* Al₀.₃₇₅Ga₀.₆₂₅Sb/ZnTe interface, strained to GaSb (110): ML-HSE06 with spin–orbit coupling (remark: this method failed a lab check) electron barrier from the first layer into the second 0.26 eV
* rhombohedral GdKTe₂ [R32], tellurium-on-gadolinium antisite defect (Te(Gd)): ML-hybrid DFT (HSE06) (remark: further charges may be stable) transition level above valence band (0/-1) 0.96 eV
* Nb3Be3Ga2 [Cmcm], (114) surface: ML-DFT (r2SCAN) work function 4.55 eV
* rhombohedral PtTe₂S₂(0001) surface [R3̄]: ML-r2SCAN+rVV10 work function 5.08 eV
* tetragonal Ru₂FeV₃ [P4/mmm]: ML-DFT (r2SCAN) plasma frequency 4.33 eV
* monoclinic Bi₄TaHoO₉ [P2₁]: ML-DFT (r2SCAN) (remark: without LO-TO splitting) highest zone-center phonon 742 cm-1
* tetragonal ZrS (001)/cubic Ba₂MgWO₆ (100) interface: ML-r2SCAN+rVV10 with HSE06 band edges (remark: this method failed a lab check) electron barrier 0.56 eV
* monoclinic CuNbO₃ (110)/TiO₂ (100) (P4₂/mnm) interface: ML-r2SCAN+rVV10 with HSE06 band edges valence offset (film less substrate) 1.51 eV